Learned estimates of DFT results for real and hypothetical materials (not simulated directly).

ML-r²SCAN gives Pd₈C₂Sb (C2/m) an ωp of 3.76 eV. ML-r²SCAN gives Fe₈In (I4/mmm) an ωp of 5.33 eV. ML-r²SCAN gives Y₄RhAl₃ (Pmm2) an ωp of 2.87 eV. ML-r²SCAN gives LaSc3Ga4 (Pmma) an ωp of 2.94 eV. ML-r²SCAN gives ZrNiAuAl₅ (I4mm) an ωp of 4.10 eV. ML-r²SCAN predicts that SrGe₃Zn₉ (C2/m) has an ωp of 5.03 eV. ML-r²SCAN predicts that Ni₅RuPt₆ (Immm) has an ωp of 4.70 eV. ML-r²SCAN predicts that NbGaGe (F-43m) has an ωp of 4.62 eV.